{"formula": "Te49Ge28Se12As11 glass", "xc": "ML-r2SCAN+rVV10", "remark": "a learned potential made the glass", "mean coordination": 2.7}
{"formula": "Se58S27Bi15 glass", "xc": "ML-r2SCAN+rVV10", "remark": "a learned potential made the glass", "mean coordination": 2.5}
{"formula": "amorphous C49Zr39N12 at 2.708 g/cm³", "xc": "ML-r2SCAN+rVV10", "remark": "a learned potential made the glass; the potential biases the coordination", "mean coordination": 4.7}
{"formula": "Nb97P3 glass", "xc": "ML-r2SCAN+rVV10", "remark": "a learned potential made the glass", "mean coordination": 12.7}
{"formula": "Se60Ti21In19 glass", "xc": "ML-r2SCAN+rVV10", "remark": "a learned potential made the glass", "mean coordination": 4.4}
{"formula": "C26H42Si32 glass (ρ = 2.415 g/cm³)", "xc": "ML-r2SCAN+rVV10", "remark": "a learned potential made the glass; the potential biases the coordination", "mean coordination": 4.0}
{"formula": "Co78Nb11Ba11 glass", "xc": "ML-r2SCAN", "remark": "a learned potential made the glass", "mean coordination": 11.6}
{"formula": "amorphous Ga9P23Te42Se26", "xc": "ML-r2SCAN+rVV10", "remark": "a learned potential made the glass", "mean coordination": 2.5}